Estimates from a network trained on simulations

GaAsSb (Sb content 31.25%)/In0.8125Ga0.1875As0.625P0.375 heterojunction grown on InP(110) by ML-HSE06 with spin–orbit coupling (remark: this method failed a lab check) -> valence band step from the second layer to the first layer 0.42 eV
KNaTcH9 in Pnma by ML-HSE06 -> ε_∞ 2.87
Ca3AgO in Pnma, (014) facet by ML-r2SCAN -> surface energy 0.71 J/m2
a-S-Sb-Li-As (11 at.% Sb, 10 at.% Li and 2 at.% As, balance S) by ML-r²SCAN+rVV10 (remark: a learned potential made the glass) -> density 2.81 g/cm³